Machine-learning estimates, not calculations

- monoclinic HfO₂ (P2₁/c), sodium-silicon pair (NaHf–SiHf): ML-predicted HSE06 E_b for neutral pair from neutral constituents (isolated defects minus complex) 1.48 eV
- corundum (Al₂O₃), vacancy-chromium pair (V_O–Crᵢ): ML-estimated HSE06 E_b for neutral pair from neutral constituents (isolated defects minus complex) 1.61 eV
- diamond cubic Si (Fd-3m), interstitial Li next to interstitial Ni: ML-predicted HSE06 E_b for Fermi level at the valence band maximum (isolated defects minus complex) 0.08 eV
- α-quartz SiO2 (P3221), C on O's site next to Na on Si's site: ML-predicted HSE06 E_b for C_O•• + Na_Si× → (C_O–Na_Si)•• (isolated defects minus complex) 9.12 eV
- zinc-blende SiGe (F-43m), interstitial Be next to interstitial H, an ordered alloy: ML-estimated HSE06 E_b for Beᵢ× + Hᵢ• → (Beᵢ–Hᵢ)• (isolated defects minus complex) 1.48 eV
- wurtzite AlN, lithium-carbon pair (Li_Al–Cᵢ): estimated HSE06 E_b for Li_Al′′ + Cᵢ′′ → (Li_Al–Cᵢ)′′′′ (isolated defects minus complex) -1.44 eV
- hexagonal La₂O₃, manganese-nickel pair (Mnᵢ–Niᵢ): estimated HSE06 E_b for Mnᵢ× + Niᵢ× → (Mnᵢ–Niᵢ)× (isolated defects minus complex) 0.45 eV
- zircon (ZrSiO₄), silver-chlorine pair (Ag_Si–Clᵢ): surrogate HSE06 E_b for Ag_Si′′ + Clᵢ• → (Ag_Si–Clᵢ)′ (isolated defects minus complex) 1.94 eV